Values estimated by a neural network for materials that may not exist (not calculations):

Formula  Symmetry  Theory  Remark  Result
GeSi2N4  P21/m  ML-r2SCAN  -  static dielectric constant 8.4
CoGeMoSe6  Pnma  ML-HSE06  -  estimated Eg 0.04 eV
CrSi in contact with Si(111)  -  ML-r²SCAN with HSE06 band edges  this method failed a lab check  Schottky barrier height for electrons 0.49 eV
Y2AgZn4Ga3  P-4m2  ML-r2SCAN  -  formation energy per atom -0.44 eV per atom
NbRh in contact with InP(110)  -  ML-r²SCAN with HSE06 band edges  this method failed a lab check  Schottky barrier height for electrons 0.34 eV
(11-20) Ba3RuN3 surface  P63/m, no. 176  ML-r2SCAN  -  E_surf 0.56 J/m2
Mg2Ge7Te8S2  Immm, no. 71  ML-HSE06  -  estimated Eg 0.25 eV
a-Sb14Se68S18  -  ML-r²SCAN+rVV10  a learned potential made the glass  E 13.6 GPa